These calculated values have been blurred a little, so none is exact

approximate HSE06 run on hexagonal La2O3, Al_La-Sr_La pair (remark: the host may rearrange around Al_La–Sr_La(+1)) finished: +1/0 thermodynamic level (from VBM) = 0.81 eV
approximate HSE06 run on HfZrO4 (space group Pc), Sr substituting for Hf next to W in place of one Hf atom, an ordered alloy finished: -1/-2 ionization level above the VBM = 4.38 eV
approximate HSE06 run on monoclinic HfO2, first-neighbour pair formed by Ba substituting for Hf and Zr at a site normally held by Hf (remark: the host may rearrange around Ba_Hf–Zr_Hf(+1); a lower state of Ba_Hf–Zr_Hf(+1) may be missing; the host may rearrange around Ba_Hf–Zr_Hf(0)) finished: +1/0 charge-state transition energy above the VBM = 0.64 eV
approximate HSE06 run on 3C-SiC, vacancy of C next to a vacancy of Si finished: energy of the 0/-1 transition above the valence band top = 2.55 eV
approximate HSE06 run on wurtzite GaN, B replacing a Ga atom next to a Ca atom occupying a Ga site finished: transition level above valence band (+1/0) = 0.05 eV
approximate HSE06 run on α-Al2O3, single Y atom replacing Al immediately neighbouring one O atom in an interstitial position (remark: Y_Al–O_i(-2) is lower with its parts further apart) finished: transition level above valence band (0/-2) = 4.47 eV
approximate HSE06 run on monoclinic ZrO2, Ti_Zr-F_i complex (remark: Ti_Zr–F_i can rearrange into a lower defect) finished: transition level for -1/-2 relative to the VBM = 3.92 eV
approximate HSE06 run on quartz-type GeO2, missing O atom beside a P atom occupying a Ge site (remark: P_Ge–v_O(+3) has rearranged away from the named sites; P_Ge–v_O(+3) may not be converged) finished: +3/+1 thermodynamic level (from VBM) = 2.27 eV
approximate HSE06 run on diamond cubic Si, interstitial Si finished: 0/-1 thermodynamic level (from VBM) = 1.43 eV
approximate HSE06 run on β-Si3N4, C_N-C_Si pair finished: +3/+2 level relative to the VBM = -0.05 eV
approximate HSE06 run on β-Ga2O3, nearest-neighbour configuration of Fe occupying one Ga site and Si at a site normally held by Ga finished: location of ε(+1/0) above the valence band edge = 3.06 eV
approximate HSE06 run on α-quartz SiO2 (space group P3221), Al on Si's site next to Al on Si's site finished: thermodynamic -1/-2 level above the valence band = 3.1 eV
approximate HSE06 run on wurtzite AlN (space group P63mc), Hf_Al-H_i pair finished: (+2/0) level measured from the valence band maximum = 2.24 eV
approximate HSE06 run on wurtzite ZnO, vacancy left by a missing Zn atom paired with the V_O defect at nearest-neighbour distance (remark: at or just beyond a band edge in HSE06) finished: transition level above valence band (0/-2) = 2.07 eV
approximate HSE06 run on hafnon, HfSiO4, B at a Si site paired with Ti substituting for Hf finished: transition level for -2/-3 relative to the VBM = 6.32 eV
approximate HSE06 run on zinc-blende SiGe (space group F-43m), As_Si-P_Ge complex, an ordered alloy (remark: As_Si–P_Ge(+2) can rearrange into a lower defect; As_Si–P_Ge can rearrange into a lower defect) finished: transition level above valence band (+2/+1) = 0.64 eV